film of rock-salt NbN(100) on Ge3N4(10-10) by ML-r²SCAN+rVV10 with HSE06 band edges (remark: this method failed a lab check) -> electron barrier 1.65 eV
film of V3B4(110) on Ca4Bi2O(001) by ML-r²SCAN+rVV10 with HSE06 band edges (remark: this method failed a lab check) -> electron barrier 0.66 eV
film of SrHg(111) on Ga2AsP(112) [zincblende (110)] by ML-r²SCAN+rVV10 with HSE06 band edges (remark: this method failed a lab check) -> electron barrier 1.09 eV
Fm-3m Cu(100) on P-3m1 BaMg2P2(10-11) by ML-r²SCAN+rVV10 with HSE06 band edges (remark: this method failed a lab check) -> electron barrier 0.23 eV
film of Ir(100) on As2Te3(001) by ML-r²SCAN+rVV10 with HSE06 band edges (remark: this method failed a lab check) -> electron barrier 0.18 eV
film of Ag2F(10-10) on hexagonal GaN(11-20), fit 2 by ML-r²SCAN+rVV10 with HSE06 band edges (remark: this method failed a lab check) -> electron barrier 1.85 eV
film of LaH2(111) on La2Zr2O7(110) by ML-r²SCAN+rVV10 with HSE06 band edges (remark: this method failed a lab check) -> electron barrier 1.07 eV
film of Cu(100) on ScF3(100) by ML-r²SCAN+rVV10 with HSE06 band edges (remark: this method failed a lab check) -> electron barrier 1.61 eV
Pnma NiSi(001) on P-3m1 AgScSe2(0001) by ML-r²SCAN+rVV10 with HSE06 band edges (remark: this method failed a lab check) -> electron barrier 0.57 eV
P-3m1 SiTe2(0001) on Pnma SrHfO3(010) by ML-r²SCAN+rVV10 with HSE06 band edges (remark: this method failed a lab check) -> electron barrier 4.13 eV
Pnma PtGe(001) on R32 Ga7Te10(01-12) by ML-r²SCAN+rVV10 with HSE06 band edges (remark: this method failed a lab check) -> electron barrier 0.89 eV
film of TaSe3(10-1) on CaZrO3(100) by ML-r²SCAN+rVV10 with HSE06 band edges (remark: this method failed a lab check) -> electron barrier 2.95 eV
film of Cu(111) on LaCuOSe(102) by ML-r²SCAN+rVV10 with HSE06 band edges (remark: this method failed a lab check) -> electron barrier 1.64 eV
film of CoSn(10-10) on Bi2Te3(0001) by ML-r²SCAN+rVV10 with HSE06 band edges (remark: this method failed a lab check) -> electron barrier -0.56 eV
film of Cu(111) on ZnCr2O4(110) by ML-r²SCAN+rVV10 with HSE06 band edges (remark: this method failed a lab check) -> electron barrier 2.16 eV
film of Cu(111) on NaErS2(10-14) by ML-r²SCAN+rVV10 with HSE06 band edges (remark: this method failed a lab check; 4f levels left out) -> electron barrier 0.77 eV